crystal; method; remark; unrelaxed work of separation [J/m²]
interface between In3Be and amorphous SiO2; ML-DFT (r2SCAN); a learned potential made the glass; 0.20
IrRu on amorphous ZrO2; ML-DFT (r2SCAN); a learned potential made the glass; 2.18
interface between crystalline CaTiN2 and amorphous Al2O3; ML-DFT (r2SCAN); a learned potential made the glass; 2.16
Tl3Sr on amorphous HfO2 with 4.5 O/nm² between them; ML-DFT (r2SCAN); a learned potential made the glass; 2.76
interface between W3Y and amorphous ZrO2; ML-DFT (r2SCAN); a learned potential made the glass; 3.64
interface between Al3Ir and amorphous SiO2; ML-DFT (r2SCAN); a learned potential made the glass; 0.92
interface between MoV and amorphous ZrO2; ML-DFT (r2SCAN); a learned potential made the glass; 3.23
interface between ReZr and amorphous Al2O3, interfacial oxygen 7 nm⁻²; ML-DFT (r2SCAN); a learned potential made the glass; 2.67
interface between IrSi3 and amorphous HfO2; ML-DFT (r2SCAN); a learned potential made the glass; 2.16
interface between Ni3Cr and amorphous Al2O3; ML-DFT (r2SCAN); a learned potential made the glass; 1.63
BaRu on amorphous ZrO2 with 7 O/nm² between them; ML-DFT (r2SCAN); a learned potential made the glass; 2.70
interface between crystalline Ti3ZrO4 and amorphous Al2O3; ML-DFT (r2SCAN); a learned potential made the glass; 2.04
interface between crystalline TaYN2 and amorphous HfO2, interfacial oxygen 7 nm⁻²; ML-DFT (r2SCAN); a learned potential made the glass; 4.13
interface between OsSi and amorphous ZrO2; ML-DFT (r2SCAN); a learned potential made the glass; 1.90
interface between crystalline V3NbC4 and amorphous HfSiO4, interfacial oxygen 2 nm⁻²; ML-DFT (r2SCAN); a learned potential made the glass; 1.50
interface between crystalline Mo3Ta and amorphous Al2O3, interfacial oxygen 2 nm⁻²; ML-DFT (r2SCAN); a learned potential made the glass; 2.10
interface between crystalline NbC and amorphous HfSiO4, interfacial oxygen 4.5 nm⁻²; ML-DFT (r2SCAN); a learned potential made the glass; 1.81
LaNb on amorphous ZrO2; ML-DFT (r2SCAN); a learned potential made the glass; 3.41
RuRe on amorphous Al2O3; ML-DFT (r2SCAN); a learned potential made the glass; 1.76
Ru3Lu on amorphous ZrO2 with 2 O/nm² between them; ML-DFT (r2SCAN); a learned potential made the glass; 3.84
crystalline V3Ta on amorphous Al2O3; ML-DFT (r2SCAN); a learned potential made the glass; 3.65
crystalline W3Nb on amorphous ZrO2 with 7 O/nm² between them; ML-DFT (r2SCAN); a learned potential made the glass; 3.13
interface between LaSn and amorphous HfO2, interfacial oxygen 4.5 nm⁻²; ML-DFT (r2SCAN); a learned potential made the glass; 3.19
crystalline Zr3AlC4 on amorphous SiO2; ML-DFT (r2SCAN); a learned potential made the glass; 2.22
interface between largely disordered BeCd and amorphous Al2O3, interfacial oxygen 4.5 nm⁻²; ML-DFT (r2SCAN); a learned potential made the glass; 3.36
interface between Sn3Al and amorphous Al2O3; ML-DFT (r2SCAN); a learned potential made the glass; 0.78
interface between crystalline Hf3MoC4 and amorphous ZrO2; ML-DFT (r2SCAN); a learned potential made the glass; 2.22
interface between BaTa and amorphous HfO2; ML-DFT (r2SCAN); a learned potential made the glass; 2.33
interface between crystalline SnV and amorphous HfO2; ML-DFT (r2SCAN); a learned potential made the glass; 1.06
crystalline TaRuC2 on amorphous ZrO2; ML-DFT (r2SCAN); a learned potential made the glass; 1.79
interface between crystalline AlSn and amorphous ZrO2; ML-DFT (r2SCAN); a learned potential made the glass; 1.74
interface between Mo3Ba and amorphous HfO2; ML-DFT (r2SCAN); a learned potential made the glass; 2.20